Predictions of a model fitted to DFT for materials that may not exist (not first-principles results)

[ML-r2SCAN with HSE06's shift] amorphous Nb64Zr36 oxide (remark: a learned potential made the glass; this method failed a lab check): predicted Tauc optical gap = 4.3 eV
[ML-DFT-r2SCAN] BaNaO6PoSc [F-43m, cubic]: E_f = -2.2 eV/atom
[ML-DFT-r2SCAN] BiSiNbO6 [P1], (012) surface: surface energy γ = 0.8 J/m^2
[ML-DFT-r2SCAN] Ga4Pd [I4/mmm, tetragonal]: shear modulus G = 23 GPa
[ML-DFT-r2SCAN] Os-doped Ni at 800 K: segregation free energy at grain boundaries (ΔF_seg) = -0.2 eV
[ML-r2SCAN+rVV10] monolayer Bi2Te3 on Re(10-10): unrelaxed W_sep = 3.3 J/m^2
[ML-DFT-r2SCAN] TlCeTe2 [R-3m], (11-23) surface: surface energy γ = 0.3 J/m^2
[ML-DFT-HSE06] BaWO4 [I41/a], N on O's site (remark: further charges may be stable): transition level ε(0/1-) measured from the VBM = 2.7 eV